Estimates, from a fitted model

For each compound: ML-estimated band gap [eV]; ML-estimated volume per atom [Å³ per atom]; ML-estimated bulk modulus [GPa]
K5SiSb3: 1.17, 36.2, 17.0
La$_2$SiF$_2$: 0.69, 21.7, 67
Sn2.95Si0.05N4: 1.76, 12.86, 172
P0.25Hf0.75S3: 2.22, 23.4, 26.7
Cu$_2$Sn$_{0.3}$Si$_{0.7}$S$_3$: 1.83, 18.48, 82
K0.9Cs0.1BeSb: 1.33, 28.3, 29.8
Ni$_3$Sn$_2$Mn$_{6.33}$S$_7$O$_4$: 1.33, 16.16, 68
Y$_{1.8}$Sc$_{0.2}$Na$_{0.3}$O$_{2.92}$: 5.89, 13.79, 135